Estimates, from a fitted model

# ML-estimated band gap energy [eV]; ML-estimated enthalpy of formation ΔH_f [eV/atom]
ZrVSe3 is 0.45 -1.30
AgCl₀.₈₅F₀.₁₅ (Fm3̄m, cubic) is 3.0 -0.67
Zn₀.₃Al₀.₇P₀.₄₂S₀.₅₈ is 2.4 -1.02
TbAlSb₂O₇.₉₇S₀.₀₃ is 3.8 -2.51
ZrBaSe₂S is 1.4 -1.97
CsTl₀.₉Cl₂.₉₂Br₀.₀₈ is 2.4 -1.51
Na₀.₅GePb₁.₇₅S₃.₄₅Se₀.₅₅ is 1.9 -0.59
K₀.₉Rb₀.₁Br is 7.0 -2.03
Ba₃La₃(Co₃O₇)₂ is 1.7 -2.40
Zn₀.₀₇In₀.₉₃Te₀.₀₂As₀.₉₈ is 0.59 -0.28
Cs₈I₃₀Pb₂Pt₃Rb₆ is 1.3 -1.13
Tb0.7Er0.3AgSe2 is 1.7 -1.36
TlGaSiS4 is 3.0 -0.84
Ge₀.₉₅Si₀.₀₅I₂ is 2.3 -0.27
Li₁.₉₈Na₀.₀₂Se is 3.8 -1.45
GaNbTeO₆ is 3.7 -2.08
Ce₃Bi₄Ag₃ is 0.12 -0.70
KGeI₃ is 1.8 -0.85
In1.9Mn0.1O3 is 3.1 -1.90
Pr₀.₈₇Ca₀.₁₃MnO₃ is 1.2 -2.94
Al₃P₃Ir is 1.6 -0.79
Au₂PS₃ (P321, trigonal) is 2.1 -0.14
Mn₆(GaO₃)₅ (R32, rhombohedral) is 2.3 -2.18
Ba3Sn0.23Bi2.77Se8 is 0.9 -1.18
MgCdGe₂P₄ is 2.0 -0.29
Rb₃NdWS₆ is 2.4 -1.46
Ge0.7Si0.3O2 is 5.9 -2.31
Br₆Pb₄S₀.₂Se₀.₈ is 2.6 -0.86
Rb₃GaAs₂ is 1.1 -0.57
TeB is 2.1 -0.04
Sr₂Bi₀.₀₁Al₀.₉₉SbO₆ is 4.3 -2.90
BOBrF5 is 4.0 -1.75